ScHfNbO₆ (P3̄1c) was studied in ML-r2SCAN shifted to the HSE06 gap, where its real part of the refractive index at 589 nm with the electric field perpendicular to c equals 2.2.
Interstitial Ti in Ba2TiSe4 (P21/m) (in the growth that favours it most) was studied in ML-r2SCAN+rVV10 with HSE06 band edges (remark: further charges may be stable), where its E_f(q = +1, EF = E_VBM) equals 0.5 eV.
Within ML-r²SCAN, CsPu₂F₈ (Cm) is found to have a DOS at EF with SOC of 0.7 per eV per atom.
Within ML-HSE06 with spin–orbit coupling, In0.25Ga0.75As/Al0.375Ga0.625As0.625P0.375 on In0.75Al0.25As(001) is found to have a predicted bandgap of Al₀.₃₇₅Ga₀.₆₂₅As₀.₆₂₅P₀.₃₇₅ of 1.0 eV.
ZnGa₂TiO₆ (P1) was studied in ML-r²SCAN, where its F_vib(100 K) equals 68 meV/atom.
A neutral Sc vacancy defect in Sc₂B₂₅ (P4̄n2) (in the scandium-rich limit) was studied in ML-r²SCAN, where its ΔM_net equals 0.0 μB.
BaMgO₃ (P6₃/mmc) was studied in ML-r2SCAN+U shifted to the HSE06 gap, where its refractive index extrapolated to infinite wavelength equals 1.9.
Within ML-r²SCAN, Zr₆Sc₂Al₃In₃Ag₂Pt₂ (Cmcm) is found to have an interband contribution to ε2 at 2 eV of 23.
Si(111) covered by Ba₂Nb₅O₉(001), coincidence cell 2 was studied in ML-r2SCAN+rVV10, where its shortest distance across the interface equals 2.3 Å.
Within ML-r2SCAN+rVV10, Cu₂ZnSnS₄(100) covered by BaZnF₄(010) is found to have an interface dipole of -0.3 eV.
Ca₃Zn₈Ni₄Rh₃ (Fm3̄m) was studied in ML-r²SCAN, where its elastic stiffness constant C12 equals 84 GPa.
Within ML-r²SCAN, Ca₂Cu₃Si₂ (Pmma) is found to have a 550 nm reflectance of 51 %.